{"compound": "Fm-3m NdTe(100) on Imma Zn2SnO4(010) [spinel (110)]", "method": "ML-r2SCAN+rVV10 with HSE06 band edges", "remark": "this method failed a lab check; 4f levels left out", "n-SBH [eV]": -0.16}